NbRh3(110) contact to AlSb(110) by ML-r2SCAN+rVV10 with HSE06 band edges (remark: this method failed a lab check) → Schottky barrier Φ_n 1.08 eV
monoclinic GaAgY2 (110) (P21/m) by ML-r2SCAN meta-GGA → E_ads of OOH (r2SCAN) 1.21 eV
trigonal InAs2O6 (10-10) (P-31m) by ML-r2SCAN+rVV10 → surface energy σ 0.76 J/m²
Bi2O3(10-1)/cubic HfO2(111) junction by ML-r2SCAN+rVV10 with HSE06 band edges → ΔE_v (Bi2O3 relative to HfO2) 1.20 eV
NdCo9Si4 (I4/mcm), (100) surface by ML-r2SCAN meta-GGA → E_vac − E_F 3.82 eV
S-Ge-As glass (27 at.% Ge and 6 at.% As, balance S) by an ML model of a learned potential → density ρ 2.45 g/cm3
cubic FrF (Pm-3m) by ML-r2SCAN meta-GGA → r2SCAN-calculated ε_inf 2.72
Lu on ZnO(000-1) by ML-r2SCAN meta-GGA → interfacial energy per unit area (γ_int) -7.10 J/m²